Estimated by a model fitted to DFT

{"compound": "GaN (gallium nitride)", "system": "pair made of a Ga monovacancy and Be at an interstitial site", "method": "ML-HSE06", "remark": "shallow levels aren't counted", "trap depth Ec − Et (0/-1) [eV]": 1.68}
{"compound": "BN (boron nitride)", "space_group": "No. 216", "system": "pair made of As on the B site and P on the B site", "method": "estimated HSE06", "remark": "shallow levels aren't counted", "trap depth Ec − Et (+4/+2) [eV]": 3.69}
{"compound": "C (carbon)", "space_group": "No. 227", "system": "pair made of a substitutional Sn impurity and Fe at an interstitial site", "method": "estimated HSE06", "remark": "shallow levels aren't counted", "trap depth Ec − Et (+2/+1) [eV]": 4.26}
{"compound": "bixbyite In2O3", "space_group": "Ia-3", "system": "I on O's site next to N on O's site", "method": "ML-HSE06", "remark": "shallow levels aren't counted", "trap depth Ec − Et (+2/0) [eV]": 1.02}
{"compound": "hafnon (hafnium silicate)", "system": "pair made of Al on the Hf site and S on the O site", "method": "surrogate HSE06", "remark": "shallow levels aren't counted", "trap depth Ec − Et (+3/+1) [eV]": 5.76}
{"compound": "baddeleyite-type hafnia", "system": "pair made of N at an interstitial site and N at an interstitial site", "method": "ML-predicted HSE06", "remark": "shallow levels aren't counted", "trap depth Ec − Et (-4/-6) [eV]": 1.42}
{"compound": "ordered Hf0.5Zr0.5O2", "space_group": "No. 7", "system": "pair made of N at an interstitial site and the Zr self-interstitial, atomically ordered alloy", "method": "ML-predicted HSE06", "remark": "shallow levels aren't counted", "trap depth Ec − Et (+1/0) [eV]": 1.03}
{"compound": "zinc-blende Si0.5Ge0.5", "system": "pair made of Ag on the Ge site and B on the Ge site, atomically ordered alloy", "method": "estimated HSE06", "remark": "shallow levels aren't counted", "trap depth Ec − Et (-1/-2) [eV]": 0.4}